# A fitted model's guesses (not calculations)

crystal, space group, system, theory, remark, result
Na6YSb3Te9, C2/m, temperature: 300, ML-r2SCAN+rVV10, -, "isotropic average of the lattice thermal conductivity tensor at 300 K without isotopic disorder (phonon Boltzmann equation, r2SCAN meta-GGA) 0.89 W/(m K)"
tetragonal Li7AsSe2, "I4/mmm, #139", -, ML-DFT-r2SCAN, -, bulk modulus K 36.8 GPa
In2Ti4O9, P-1, interstitial Mn, "an ML model of the study of a defect (r2SCAN+rVV10, against HSE06's band edges)", further charges may be stable, ΔEf of the defect at midgap under optimal growth conditions for its formation 1.29 eV
"β-AlGaO3/β-Al1.5In0.25Ga0.25O3 interface, (010) orientation, at the in-plane lattice constant of β-Al1.5In0.5O3", -, -, an ML model of a dielectric-dependent hybrid + spin-orbit coupling, this method failed a lab check, CBM of the second layer relative to the first layer -0.14 eV
LiMnRu8, P-6m2, (10-10) surface, ML-DFT-r2SCAN, -, work function φ 4.06 eV
Mo2Os2N, R-3m, "Os and Mo on each other's sites, charge: 0", ML-DFT-r2SCAN, -, energy required to interchange two atoms on nearby lattice sites 1.11 eV
tetragonal zinc silicon arsenide (ZnSiAs2), "I-42d, #122", -, ML-r2SCANh, -, optical permittivity ε_opt 10.3
amorphous Sm0.9Zn0.1O1.45 on Ga2AsP, -, -, ML-r2SCAN with hybrid band edges, a learned potential made the glass; this method failed a lab check; 4f levels left out, CBM of the insulator relative to the semiconductor 1.10 eV